Estimates, from a fitted model

Columns: ML-estimated band gap [eV]; ML-estimated formation enthalpy [eV/atom]; ML-estimated volume per atom V₀ [Å³]
KNdHgO3 = 3.3, -2.1, 17.8
Ba3Se3BrO8 = 4.4, -2.1, 18.7
NaCeS2 = 2.3, -2.1, 25
Bi4Ge0.42Si2.58O12 = 4.3, -2.1, 14.3
K5As(S2Br)2 = 2.9, -1.3, 30
triclinic Rb3InP2 (P-1, no. 2) = 1.2, -0.50, 35
P2/c AgSbI2C2N2F6 = 2.4, -1.0, 21
Cu0.288K0.032Bi2Se3 = 0.67, -0.33, 28
Bi0.5Ga1.5Te3 = 0.75, -0.39, 32
Al1.01Ga1.99Si0.001N3 = 4.1, -1.0, 11.1
Na0.03K0.97GaCl4 = 5.8, -1.7, 29
NdAg(WO4)2 = 3.5, -2.4, 13.6
KPSrSe4 = 2.8, -1.2, 30
K3Fe4Bi3As2O17 = 2.2, -1.7, 14.8
Zr6CI12 = 0.72, -1.1, 32
TlIrI3 = 1.3, -0.37, 34
Cd0.9Ga0.1O = 2.6, -1.4, 13.6
SrNbPO2 = 1.1, -2.5, 16.0
Gd2CaMnO6 = 2.3, -3.2, 12.2
MgGa2GeSe6 = 2.5, -0.8, 25
In4HgAs4S = 0.35, -0.29, 27
CuCdGaS3 = 2.2, -0.74, 21
P-3m1 EuBr2 = 3.5, -2.4, 33
Ba0.9995Pd0.0005O = 4.3, -2.9, 21
K3PdCl5 = 1.9, -1.7, 28
Pb2.48Sn0.52O4 = 2.5, -1.3, 17.1
Tb2BaS4 = 2.8, -2.4, 26
K2Zn2S3 = 3.7, -1.2, 24
BSb0.3As0.7 = 1.6, -0.05, 14.8
CeMg3As3 = 0.80, -1.0, 24
YLa0.1Ni0.9Sb = 0.37, -0.9, 22
MnSSe = 1.7, -0.66, 20